Formula & Space group & Functional & Estimated energy band gap [eV] \\
\hline
monoclinic Y$_{6}$AsP$_{3}$Se$_{2}$ & C2/m & ML-DFT (r2SCAN) & 0.0 \\
MgV2Ge2 & I4/mmm & ML-DFT (r2SCAN) & 0.0 \\
tetragonal NiZnF$_{4}$ & I$\bar{4}$ & ML-DFT (r2SCAN) & 3.2 \\
Ga2Sb2SeO10 & P21212 & ML-r2SCAN+rVV10 & 2.3 \\
TiSiP4O14 & P-43m & ML-DFT (r2SCAN) & 3.4 \\
monoclinic AgBSeS & Cc & ML-DFT (r2SCAN) & 2.0 \\
tetragonal Mg$_{3}$CrSi$_{4}$Ag$_{2}$O$_{16}$ & I4/mmm & ML-DFT (r2SCAN) & 0.4 \\
trigonal Ga$_{3}$Sb$_{3}$Os$_{4}$N$_{2}$ & P31m & ML-DFT (r2SCAN) & 0.0 \\